Approximate values: calculated results with some random noise added.

The approximate DFT-r2SCAN number for the lowest site segregation energy ΔE_seg of Ti in Co at 650 K is about -0.89 eV.
For RbCl (100)/In₂O₃ (100), the approximate r2SCAN+rVV10 with HSE06 band edges Ev(RbCl) - Ev(In₂O₃) is -1.0 eV.
For the binding energy of the complex ((Ga_Si–Naᵢ)²⁻ formed from Ga_Si⁻ + Naᵢ⁻, > 0 is attractive) of Ga on Si's site next to interstitial Na in α-quartz SiO2 (P3221) (remark: the host may rearrange around Ga_Si–Na_i(-2); Ga_Si–Na_i(-2) may not be converged; some electrons of Ga_Si–Na_i(-2) may be the host's own; the host may rearrange around Na_i(-1)), approximate PBE0 yields about 0.32 eV.
Note that the approximate r2SCAN+rVV10 with HSE06 band edges electron Schottky barrier for AlB2-type YSi₂ (112̄0) on an AgInS₂ (101) substrate (remark: this method failed a lab check: a barrier's change between two metals on one substrate) is about 0.04 eV.
Based on approximate r2SCAN (VASP, relaxed, k points: 4), the E_seg (bulk → site) for silicon contacted by amorphous Ti₀.₅₀Si₀.₅₀ (sample 6) with Ga in place of Si at site 1 of plane 4 (4 neighboring Si atoms) is estimated at -0.30 eV.
The entry for the Zr₃Cu₄Si₂–6H-SiC (0001̄) interface (remark: this method failed its lab check) records the approximate r2SCAN with HSE06 band edges hole Schottky barrier as about 2.03 eV.
This section concerns F (interstitial) at the boundary between the Si₀.₇₅Ge₀.₂₅ layer and the underlying Si(001) (sheet concentration of 1.69×10¹⁴ atoms/cm²) (remark: the alloy is an ordered stand-in), whose energy of segregation to the interface from within Si₀.₇₅Ge₀.₂₅ in approximate DFT-HSE06 is about 0.01 eV.
Our approximate r2SCAN+rVV10 with HSE06 band edges estimate of the Ev(Ge) - Ev(Bi₂Se₃) for Ge (111)/Bi₂Se₃ (0001) is about 1.27 eV.
When Na on Cd's site next to interstitial H in zinc-blende CdTe (F-43m) is treated with approximate DFT-HSE06, the binding energy of the complex (neutral defects, > 0 is attractive) is 1.68 eV.
Checked the approximate DFT-r2SCAN binding energy of the complex ((W_Hf–v_Hf)⁷⁻ formed from W_Hf³⁻ + v_Hf⁴⁻, > 0 is attractive) for the W_Hf-v_Hf complex in ordered Hf₀.₅Zr₀.₅O₂ (Pc, ordered alloy structure) (remark: some electrons of W_Hf–v_Hf(-7) may be the host's own; W_Hf–v_Hf(-7) may not be converged; W_Hf–v_Hf can rearrange into a lower defect; some electrons of W_Hf(-3) may be the host's own; v_Hf can rearrange into a lower defect; a level of W_Hf–v_Hf may be missing) and got about -1.22 eV.
As for Nb migration by the vacancy mechanism in Ru (P63/mmc, hcp, on Ru's site, paired with a vacancy of Ru), the solute-vacancy binding energy (positive = attractive) with approximate DFT-r2SCAN comes out at 0.2 eV.
We consider a Σ11(113) Ir GB with Cl inserted interstitially at position 1, for which the approximate LDA (Quantum ESPRESSO, on a learned potential's structure) GB segregation energy E_seg per defect is -1.52 eV.
Here the binding energy of the complex (neutral defects, > 0 is attractive) for Se on S's site next to interstitial H in 2H-MoS2 (P63/mmc) is given by approximate DFT-HSE06 as 0.00 eV.
Using approximate HSE06 with spin–orbit coupling, we find that the Ev(In₀.₂₅Al₀.₇₅As₀.₃₇₅Sb₀.₆₂₅) - Ev(In₀.₄₃₇₅Ga₀.₅₆₂₅As₀.₈₁₂₅Sb₀.₁₈₇₅) for the junction between In₀.₂₅Al₀.₇₅As₀.₃₇₅Sb₀.₆₂₅ and In₀.₄₃₇₅Ga₀.₅₆₂₅As₀.₈₁₂₅Sb₀.₁₈₇₅, strained to InP₀.₉₃₇₅Sb₀.₀₆₂₅ (001) is -0.1 eV.
Modelling a Σ5(310) CSL boundary in Ir decorated with P at interstice no. 1 with approximate r2SCAN (VASP, on a learned potential's structure, cutoff ev: 450, mesh ang: 32), one finds that the GB segregation energy E_seg per defect is about -2.6 eV.
The table lists the approximate DFT-r2SCAN energy of segregation to the interface from within Al₀.₂₅Ga₀.₇₅As for Mg_Al or Mg_Ga at the Al₀.₂₅Ga₀.₇₅As/GaAs(001) interface (sheet concentration of 1.56×10¹⁴ atoms/cm²) as about 0.0 eV.
Method: approximate DFT-HSE06; property: binding energy of the complex (neutral defects, > 0 is attractive); structure: the Ge_Si-P_Si complex in beta-trisilicon tetranitride; value: 0.42 eV.
